Estimates, from a fitted model

Columns: ML-estimated volume per atom [Å³]; ML-estimated thermal conductivity [W/(m K)]; ML-estimated Knoop hardness [GPa]
Na2NiSbO4F 11.8, 3.2, 3.69
KV2ZnBO8 13.8, 1.9, 5.3
I4/mcm Nd2ZnCdSe5 25, 0.9, 2.76
FeMoS4Br 23, 2.1, 1.95
Rb8Cr4PdI24 39, 0.46, 0.81
GaI3FeC5O5 22, 2.4, 3.26
K3B5H2S10 21, 2.0, 1.79
triclinic Cr2Cl2O7F3 (P-1, #2) 15.4, 1.7, 1.25
CaBe3O4 9.5, 8, 10.1
ScFe6Si6 12.2, 6.2, 13.2
In3Bi2Te9 33, 0.52, 0.78
InH10C4N4 10.4, 2.1, 1.49
Rb2FeSO4F3 15.9, 1.8, 2.43
Rb4Ni3SnF12 15.0, 1.9, 2.04
PbCd3 24, 44, 0.481
triclinic SbH3CNOF9 (P-1, #2) 12.0, 0.9, 1.06